A fitted model's guesses for possibly hypothetical materials (not calculations)

Calculations on ZnS0.5625Se0.125Te0.3125/Al0.1875Ga0.8125As0.5P0.375Sb0.125 on Si(001) with ML-HSE06+SOC (remark: this method failed a lab check) yield an Ec(Al₀.₁₈₇₅Ga₀.₈₁₂₅As₀.₅P₀.₃₇₅Sb₀.₁₂₅) - Ec(ZnS₀.₅₆₂₅Se₀.₁₂₅Te₀.₃₁₂₅) of 0.08 eV.
Calculations on Pbcn MgTe₂O₅(010) covered by F4̄3m cadmium selenide (110) with ML-r2SCAN+rVV10 with HSE06 band edges yield an Ev(CdSe) - Ev(MgTe₂O₅) of 0.44 eV.
With ML-HSE, we obtain for O on the Cl site in actinium(III) chloride [P6₃/m] (remark: further charges may be stable) an ε(+/0) − Ev of 1.51 eV.
With ML-r²SCAN, we obtain for Ba2Na(GaO3)2 [C2/m] (at 300 K) a κ_lat without phonon-isotope scattering of 2.07 W m⁻¹ K⁻¹.